ML-r²SCAN+rVV10 predicts that a (100)-oriented Rb2HfTe3 surface (C2/c) has an E_vac − E_VBM of 3.10 eV.
ML-HSE06+D3 gives K2RbGaAs2 (Ibam) a predicted bandgap of 1.32 eV.
an ML model of the study of adsorption in HSE06 (starting from r²SCAN's structures) predicts that a (112)-oriented ScPt2Si surface (Cmcm) has a HSE06 adsorption energy of CO of -1.32 eV.
ML-HSE06 gives CoPd2ZrO6 (C2/c) a high-frequency dielectric constant of 7.61.
ML-r2SCAN gives the (211) surface of Mn4Pd3Si (Im-3m) a workfunction of 4.14 eV.
ML-r2SCAN predicts that the (10-10) surface of LiMg4Os2H13 (P63/mmc) has a specific surface energy of 0.53 J m⁻².
ML-r²SCAN and r²SCAN+rVV10 gives Na2LiZnCd2B3Se9 (P-1) a high-frequency dielectric constant of 5.16.
ML-r²SCAN+rVV10 predicts that AuInMoS4 (P-3) has an E_form of -0.57 eV per atom.
ML-r²SCAN+rVV10 gives Ga2Te2As4RuSe (P21/c) an average lattice thermal conductivity κ_L at 300 K without isotope scattering (Boltzmann transport equation, r2SCAN) of 9.2 W/m·K.
ML-r²SCAN+rVV10 predicts that C2/c Y2MoO6(100) on F-43m InP(110) (remark: this method failed a lab check) has a work of interfacial separation of 0.75 J m⁻².
ML-r2SCAN predicts that melt-quenched amorphous Si0.6Y0.3Mg0.1O1.75 (remark: a learned potential made the glass) has a form. energy of -3.19 eV per atom.
ML-r²SCAN+rVV10 predicts that CuZn(110)/ThH2-type Pt2Si(112) (remark: this method failed a lab check) has a work of separation (WoS) of 2.97 J m⁻².
ML-HSE06, on the structure from r²SCAN predicts that Ga3Fe2As5O20 (P3121) has a high-frequency dielectric constant (HSE06) of 3.04.
ML-HSE06 + spin-orbit coupling predicts that the junction between Si0.84375Ge0.15625 and In0.9375Al0.0625P on a (110) Cd0.625Mg0.375S substrate (remark: this method failed a lab check) has a conduction band step from Si0.84375Ge0.15625 to In0.9375Al0.0625P of 0.36 eV.
ML-r²SCAN with HSE06 band edges predicts that a substitutional Sn impurity at the P site (Sn_P) in Cd2GeP4 (Pnma) (remark: further charges may be stable) has an ε(0/−1) − E_v of 0.25 eV.
ML-r2SCAN predicts that the C–Y exchange defect in Y3WC3 (Cmcm) (charge: 0) has a formation energy of a close antisite pair of 8.69 eV.
ML-r2SCAN gives a (100)-oriented Mg2VN3 surface (Cmc21) (from the bulk band edges) an E_vac − E_VBM of 4.33 eV.
ML-r²SCAN+rVV10 with HSE06 band edges gives TiTe2(0001) on MgSe(100) (remark: this method failed a lab check) an n-type Schottky barrier of 2.00 eV.
ML-HSE06 + spin-orbit coupling gives the junction between Si0.71875Ge0.28125 and Si0.90625Sn0.09375 on a (110) Si0.75Ge0.25 substrate (remark: this method failed a lab check) a valence band step from Si0.90625Sn0.09375 to Si0.71875Ge0.28125 of -0.11 eV.
ML-HSE06 gives a substitutional Cl impurity at the Te site (Cl_Te) in K2Te (Fm-3m) (remark: further charges may be stable) an ε(+1/0) − E_v of 2.71 eV.
ML-r2SCAN predicts that Cu2CaV2O8 (P21/c) has a modulus of rigidity (G) of 37.8 GPa.
ML-r²SCAN+rVV10 with HSE06 band edges gives Pd16S7(110) on K3OI(110) (remark: this method failed a lab check) an n-type Schottky barrier of 1.31 eV.
ML-r2SCAN predicts that a neutral N vacancy (V_N) in Zn4TiN4 (R3m) (N-rich growth conditions) has a defect formation enthalpy ΔH_f of 1.77 eV.
ML-DD-RSH-CAM predicts that a substitutional Li impurity at the Mg site (Li_Mg) in MgSiO3 (R-3) (remark: further charges may be stable) has an ε(0/−1) − E_v of 2.42 eV.
ML-r2SCAN predicts that Ca2InGa (P4/mmm) has a free-carrier plasma frequency of 6.12 eV.
ML-r2SCAN predicts that the (1-10) surface of BaIn2GeTe6 (P1) has a specific surface energy of 0.28 J m⁻².
ML-r2SCAN predicts that Ga3PtIn3Ge2 (P-62m) has a free-carrier plasma frequency of 5.76 eV.
ML-r²SCAN+rVV10 gives Cs2Pr2PaSe6 (P-1) (remark: 4f levels left out) a predicted bandgap of 0.79 eV.
ML-HSE06 predicts that a substitutional N impurity at the O site (N_O) in CsOH (Pnma) (remark: further charges may be stable) has an ε(0/−1) − E_v of 3.46 eV.
ML-r²SCAN+rVV10 gives C19H15NOS2 (P21) a modulus of rigidity (G) of 4.87 GPa.
an ML model of the study of a defect (r²SCAN+rVV10, against HSE06's band edges) gives a substitutional Al impurity at the Zn site (Al_Zn) in ZnInAsSe (R3m) (remark: further charges may be stable) a defect formation energy at mid-gap under the most favorable growth conditions of -0.06 eV.
ML-r²SCAN+rVV10 predicts that LaOI2 (Cmcm) has a predicted bandgap of 0.65 eV.